* Ti2Mn2Al3Si2 in I4/mcm, (101) face: ML-DFT-LDA specific surface energy 2.13 J m⁻²
* Al2Zr(SO3)2F2 in Cmce, N incorporated on the O sublattice (N_{O}): ML-r2SCAN with HSE06 band edges (remark: further charges may be stable) donor level (+/0) above E_v 0.66 eV
* BaMg3Si2 in C2/m: ML-r2SCAN meta-GGA elastic shear modulus 32.8 GPa
* La4Ni7Ge12Ru in Pmm2: ML-r2SCAN meta-GGA predicted energy gap 0.00 eV
* Y2Hf7As7Os7Au in R-3m, (10-10) face: ML-DFT-LDA specific surface energy 1.93 J m⁻²
* KSrScCl6 in P-31c: ML-r2SCAN+rVV10 m_h 9.0 mₑ
* Sr2Ca4Bi3O2 in I4/mmm: ML-r2SCAN+rVV10 E_form -1.84 eV/atom
* MgInO2 in I-42d, pair of Mg_In and In_Mg antisite defects, charge: 0: ML-r2SCAN meta-GGA ΔE for site exchange of a nearby atom pair 0.27 eV